Values estimated by a neural network for possibly hypothetical materials (not first-principles results).

ML-r²SCAN+rVV10 and r²SCAN predicts that AgAsO3 in R-3, No. 148 has a ΣI_IR of 2961 km/mol.
ML-r²SCAN+rVV10 and r²SCAN gives Ba3Sr3Se4S2 in P-3m1, No. 164 a ΣI_IR of 2899 km/mol.
ML-r2SCAN meta-GGA predicts that BaBr2F8 (barium tetrafluoridobromate(III)) in I-4, No. 82 has a ΣI_IR of 2996 km/mol.
ML-r2SCAN meta-GGA gives YBe2GaO6 in Cmce, No. 64 a ΣI_IR of 6995 km/mol.
ML-r²SCAN+U and HSE06 predicts that Tl2Pb2Cu2GeSiO8 in P21, No. 4 has a ΣI_IR of 9404 km/mol.
ML-r²SCAN and HSE06 predicts that CuAs2O6 in P-1, No. 2 has a ΣI_IR of 5596 km/mol.
ML-r2SCAN meta-GGA predicts that Y12RuO20 in I23, No. 197 has a ΣI_IR of 32445 km/mol.
ML-r²SCAN+U and HSE06 gives V2Zn2Ge2Sb2S3O22 in P-1, No. 2 a ΣI_IR of 24661 km/mol.
ML-r²SCAN+U+rVV10 and HSE06 predicts that Cs4Rb3Mg2Mn2Br15 in P21, No. 4 has a ΣI_IR of 2226 km/mol.
ML-r²SCAN+rVV10 and r²SCAN predicts that K2CuVSe2S2 in C2/c, No. 15 has a ΣI_IR of 1126 km/mol.
ML-r²SCAN+rVV10 and r²SCAN predicts that TlZn2Ag7Au14O24F8 in P21/m, No. 11 has a ΣI_IR of 9213 km/mol.
ML-r²SCAN+rVV10 and r²SCAN predicts that MgSc2Nb6As3Se2S32 in C2, No. 5 has a ΣI_IR of 6850 km/mol.
ML-r²SCAN+rVV10 and r²SCAN gives Ag2MgSnS4 in I-42m a ΣI_IR of 2072 km/mol.
ML-r²SCAN+U and HSE06 gives Li2CoScO4 in Pna21, No. 33 a ΣI_IR of 6003 km/mol.
ML-r2SCAN meta-GGA predicts that AlSiAs in R3m has a ΣI_IR of 690 km/mol.
ML-PBEsol+U predicts that Sr3YCoO6 in R-3c, No. 167 has a ΣI_IR of 6844 km/mol.
ML-r2SCAN meta-GGA gives Li4Tc7IrO18 in C2/c, No. 15 a ΣI_IR of 28807 km/mol.
ML-r²SCAN+rVV10 and r²SCAN predicts that Zn5Ca3Te8 in R-3m, No. 166 has a ΣI_IR of 3718 km/mol.
ML-r²SCAN+rVV10 and HSE06 predicts that KRbSrCaP2 in Cc, No. 9 has a ΣI_IR of 1877 km/mol.
ML-r²SCAN+rVV10 and r²SCAN gives Ca5Te4Se in P1, No. 1 a ΣI_IR of 2849 km/mol.
ML-r2SCAN meta-GGA predicts that Ca2AgBiS4 in Fmm2 has a ΣI_IR of 4844 km/mol.
ML-r²SCAN+U and HSE06 predicts that Ga3Fe7O15 in P-3c1, No. 165 has a ΣI_IR of 23134 km/mol.
ML-r2SCAN meta-GGA predicts that AgMgGaCl6 in P-31c, No. 163 has a ΣI_IR of 1667 km/mol.
ML-r²SCAN+U and HSE06 gives Li2GeSiO4 in Pna21, No. 33 a ΣI_IR of 5390 km/mol.